compound & space group & case & theory & formation energy of a close antisite pair [eV] \\
\hline
Cu3Si & Pmmn, #59 & Cu–Si antisite pair, charge: 0 & ML-DFT (r2SCAN) & 0.74 \\
BiAl3O6 & R-3, #148 & Al–Bi antisite pair, charge: 0 & ML-DFT (r2SCAN) & 3.02 \\
CaLu2O4 & Pnma, #62 & Ca–Lu antisite pair, charge: 0 & ML-DFT (r2SCAN) & 0.86 \\
V2N & Pnma, #62 & N–V antisite pair, charge: 0 & ML-DFT (r2SCAN) & 9.46 \\
HgBe3O4 & I-42m, #121 & Be–Hg antisite pair, charge: 0 & ML-DFT (r2SCAN) & 0.94 \\
La2Os3Ga5 & Ibam, #72 & Ga–Os antisite pair, charge: 0 & ML-DFT (r2SCAN) & 0.94 \\
Ni2Ge & P-62m, #189 & Ni–Ge antisite pair, charge: 0 & ML-DFT (r2SCAN) & 1.99 \\
Zr6Cu3PS2 & Fm-3m, #225 & Cu–Zr antisite pair, charge: 0 & ML-DFT (r2SCAN) & 2.25 \\
NiYGaO4 & Imma, #74 & Ni–Y antisite pair, charge: 0 & ML-r2SCAN+U & 0.44 \\
LaMnInTe3 & Pnma & In and La on each other's sites, charge: 0 & ML-r2SCAN+rVV10 & 1.10 \\
Zr4NbC5 & C2/m, #12 & Zr–C antisite pair, charge: 0 & ML-DFT (r2SCAN) & 10.62 \\
ErAl5InIrOs & Pccm, #49 & In–Ir antisite pair, charge: 0 & ML-DFT (r2SCAN) & 2.27 \\
WZn7 & Fm-3m, #225 & W–Zn antisite pair, charge: 0 & ML-DFT (r2SCAN) & 1.87 \\
ZnSiN2 & I-42d & Si and Zn on each other's sites, charge: 0 & ML-DFT (r2SCAN) & 2.76 \\
ordered Zn3Sn3.5Ge0.5 & R-3c, #167 & Zn–Sn antisite pair, charge: 0 & ML-DFT (r2SCAN) & 0.37 \\
Pb3NdRu2O9 & P6_3/mmc, #194 & Pb–Nd antisite pair, charge: 0 & ML-DFT (r2SCAN) & 0.53 \\
LuVO4 & I4_1/amd, #141 & Lu–V antisite pair, charge: 0 & ML-DFT (r2SCAN) & 6.52 \\
Y6Cu5 & Immm, #71 & Cu–Y antisite pair, charge: 0 & ML-DFT (r2SCAN) & 2.10 \\
LaCuOSe & P4/nmm, #129 & Cu–La antisite pair, charge: 0 & ML-DFT (r2SCAN) & 6.59 \\
NiThN2 & I4/mcm, #140 & Th–Ni antisite pair, charge: 0 & ML-DFT (r2SCAN) & 5.22 \\
MgV2O6 & P-1, #2 & Mg–V antisite pair, charge: 0 & ML-DFT (r2SCAN) & 2.26 \\
Cr2PN3 & F222, #22 & Cr–P antisite pair, charge: 0 & ML-DFT (r2SCAN) & 1.98 \\
Co5Ge3 & C2/c & Co and Ge on each other's sites, charge: 0 & ML-DFT (r2SCAN) & 1.17 \\
Zn3TeO6 & P2_1/c, #14 & Zn–Te antisite pair, charge: 0 & ML-DFT (r2SCAN) & 4.26 \\
SrCu2S4 & P2_13, #198 & Cu–Sr antisite pair, charge: 0 & ML-DFT (r2SCAN) & 2.21 \\
CoSe2 & Pa-3, #205 & Co–Se antisite pair, charge: 0 & ML-DFT (r2SCAN) & 5.21 \\
ordered Cd0.25Zn0.75O & P3m1, #156 & Cd–Zn antisite pair, charge: 0 & ML-DFT (r2SCAN) & -0.27 \\
AlCu3AgPd4Rh4 & Cmcm, #63 & Ag–Al antisite pair, charge: 0 & ML-DFT (r2SCAN) & -0.01 \\
Zr2Mn3Fe & R-3m, #166 & Fe–Zr antisite pair, charge: 0 & ML-DFT (r2SCAN) & 1.58 \\
Mg3Ta3NbAg2O14 & Pmn21 & Ag and Ta on each other's sites, charge: 0 & ML-DFT (r2SCAN) & 2.60 \\
Ga2Si & P4/m, #83 & Ga–Si antisite pair, charge: 0 & ML-DFT (r2SCAN) & 0.13 \\
GdZnGe & P6_3/mmc, #194 & Ge–Zn antisite pair, charge: 0 & ML-DFT (r2SCAN) & 1.07 \\